{"formula": "Ni(100)–1L InSe interface", "xc": "ML-r²SCAN+rVV10 with HSE06 band edges", "remark": "this method failed a lab check", "electron barrier [eV]": 0.58}